Machine-learning estimates, not calculations

crystal, theory, remark, result
B2 TiTc(100) grown on tetragonal barium titanate (100), ML-r2SCAN+rVV10, this method failed a lab check: work of separation, work of separation (WoS) 2.57 J m-2
monoclinic yttrium orthosilicate (11-1) grown on orthorhombic SrCaSi(001), ML-r2SCAN+rVV10, -, work of separation (WoS) 1.19 J m-2
PuBr3-type dysprosium chloride (010) grown on orthorhombic phosphorus(010), ML-r2SCAN+rVV10, -, work of separation (WoS) 0.2 J m-2
Fm-3m HfN(100) on I4/mmm Ca4Sb2O(001), ML-r2SCAN+rVV10, this method failed a lab check: work of separation, work of separation (WoS) 0.84 J m-2
hexagonal LaGa2(0001) grown on cubic beryllium selenide (111)A, ML-r2SCAN+rVV10, this method failed a lab check: work of separation, work of separation (WoS) 1.78 J m-2
Pm-3m SrHg(100) on C2/m Zn2V2O7(021), ML-r2SCAN+rVV10, this method failed a lab check: work of separation, work of separation (WoS) 2.29 J m-2
titanium disilicide (010) (Fddd) grown on rhombohedral zinc metagermanate (0001), ML-r2SCAN+rVV10, this method failed a lab check: work of separation, work of separation (WoS) 1.34 J m-2
cubic ZrRu(110) grown on tetragonal titanium diantimonide (110), ML-r2SCAN+rVV10, -, work of separation (WoS) 2.83 J m-2
monoclinic Bi2In4S9(100) grown on cubic manganese sulfide (100), ML-r2SCAN+rVV10, -, work of separation (WoS) 0.44 J m-2
Pm-3m TmAu(100) on Pm-3m NbIr3(100), ML-r2SCAN+rVV10, -, work of separation (WoS) 4.51 J m-2
cerium(111) coating on nickel disilicide (111), ML-r2SCAN+rVV10, "this method has passed no lab check, and failed one on pairs that react", interfacial cleavage energy 3.11 J m-2
tetragonal tin monoxide (001) grown on triclinic CaGe2O5(100), ML-r2SCAN+rVV10, -, work of separation (WoS) 0.41 J m-2
tetragonal Pd4Se(001) grown on B2 VTc(110), ML-r2SCAN+rVV10, -, work of separation (WoS) 4.51 J m-2
hexagonal nickel antimonide (0001) grown on monoclinic Ni3Sn4(100), ML-r2SCAN+rVV10, -, work of separation (WoS) 2.87 J m-2
cubic neodymium hexaboride (111) grown on C15 LuIr2(111), ML-r2SCAN+rVV10, -, work of separation (WoS) 3.19 J m-2
tetragonal diiron boride (101) grown on fcc silver(111), ML-r2SCAN+rVV10, -, work of separation (WoS) 2.32 J m-2